The numbers that follow are not calculations or measurements: all are machine-learned estimates of what the specified method would give. Some random noise has been added.

The estimated r2SCAN value of the segregation energy (best interface site versus semiconductor bulk, negative values favour pile-up) for one Te atom in place of a host Si atom at the interface of SiGe(100) with an overlayer of Rh2Ge (Co2Si type) (remark: an idealized interface) is -2.2 eV.
As for an interstitial Pd atom where LaSe meets Si(111) (remark: an idealized interface), the segregation energy (minimum dopant energy over interface sites minus its energy within the semiconductor) with estimated r2SCAN comes out at about -1.4 eV.
Entry for Be occupying one Si site sitting between the a-Al0.6Nd0.4O1.5 film and the Si(100) surface (remark: an idealized interface; a learned potential made the glass): estimated r2SCAN best-site segregation energy (interface minus semiconductor interior) = -1.41 eV.
The table lists the estimated r2SCAN best-site segregation energy (interface minus semiconductor interior) for the B_i defect at the interface between Hf5Ge3 and Ge(111) (remark: an idealized interface) as -6.2 eV.
For Sb at a site normally held by Si at the SiGe(110) face beneath a layer of Ru (remark: an idealized interface), the interfacial segregation energy at the estimated r2SCAN level of theory is -1.0 eV.
The estimated r2SCAN functional places the best-site segregation energy (interface minus semiconductor interior) for an extra Ni atom between lattice sites at the interface between Ta2AlC and Si(111) (remark: an idealized interface) at -1.63 eV.
For the interface segregation energy for one Zr atom in an interstitial position at the Pt (fcc)/Si(100) interface (remark: an idealized interface), the estimated r2SCAN value is -3.5 eV.
